Properties predicted by machine learning for known or invented materials (not first-principles results)

[ML-r2SCAN shifted to the HSE06 gap] monoclinic BiGa2BO6 (C2/c): onset of direct absorption at 1 per μm = 4.7 eV